Surrogate-model predictions

crystal & functional & remark & work of separation per unit area [J/m^2] \\
\hline
c-BN (110) on top of PdS (101) & ML-r2SCAN+rVV10 & - & 0.98 \\
CsPbF$_{3}$ (100) on top of Ca$_{3}$SnO (100) & ML-r2SCAN+rVV10 & - & 0.76 \\
P4/nmm ZrS(001) on Fd-3m Ge(100) & ML-r2SCAN+rVV10 & this method failed a lab check: work of separation & 0.85 \\
Fm-3m Ni(111) on P21/c As2Se3(010) & ML-r2SCAN+rVV10 & this method failed a lab check: work of separation & 1.9 \\